Wherever a method is named below, the value is a machine-learned estimate of what it would give, not a calculation or measurement. Some random noise has been added.

With exchange and correlation described by ML-estimated HSE06, the defect-pair binding energy (all species neutral, positive for attraction) for a single Ru interstitial immediately neighbouring the Ca-on-Si substitution in SiGe is 2.51 eV.
We consider a vacancy decorated with one B and three As on adjacent substitutional sites in germanium, for which the ML-estimated HSE06 total binding energy (energy released on assembling the neutral cluster from isolated neutral defects) is 4.97 eV.
Evaluating the pair binding energy (neutral charge states, negative if unbound) for substitutional N and Mo at a site normally held by Ge on neighbouring sites in Ge (Fd-3m) with ML-estimated HSE06 gives 2.4 eV.
Estimated defect binding energy (pair and separate parts all uncharged, positive means bound) for the nearest-neighbour pair of Fe occupying one Ge site and one Se atom in place of a host Ge atom in SiGe (F-43m) (ML-estimated HSE06): 1.8 eV.
